Q: What does ML-r²SCAN give for Y3NpO4Cl4 [P4mm]?
A: The hole effective mass is 22 m_e.

Q: What does ML-r²SCAN+U give for monoclinic FeCoSi$_{2}$O$_{6}$ [P2$_{1}$/c, monoclinic]?
A: The hole effective mass is 31 m_e.

Q: What does ML-r²SCAN give for triclinic Si$_{7}$ZrO$_{16}$ [P$\bar{1}$, triclinic]?
A: The hole effective mass is 9 m_e.

Q: What does ML-r²SCAN+rVV10 give for C2H2BrN3Zn [P21/c]?
A: The hole effective mass is 8 m_e.